Ca-doped Mo at 700 K by ML-DFT-r2SCAN → free energy of segregation to grain boundaries -1.45 eV
K2Rb2Sb2Zn (R-3m) by ML-r2SCAN+rVV10 → mean electron effective mass 0.267 m_e
amorphous aluminum lanthanum silicon tantalum oxide (La/(Al+La+Si+Ta) = 0.3, Si/(Al+La+Si+Ta) = 0.1, Ta/(Al+La+Si+Ta) = 0.08) by an ML model of a learned potential → density 4.59 g/cm³
Ta(110) bonded to lithiophosphate-type Li3PO4(110) by ML-r2SCAN+rVV10 (remark: this method failed a lab check) → work of separation 0.74 J/m²